1. GaPdNaO4 (space group Imma, orthorhombic), V_Na center: ML-r²SCAN with HSE06 band edges (remark: further charges may be stable) (0/-1) level relative to the valence band maximum 0.86 eV
2. CuPdBa2P2 (space group P-6m2, hexagonal): ML-r2SCAN G 37.0 GPa
3. KTaN2 (space group Fd-3m), (111) surface: ML-r²SCAN+rVV10 IP 2.86 eV
4. CrZnSF5 (space group P1, triclinic): ML-r²SCAN+U and HSE06 static relative permittivity 5.06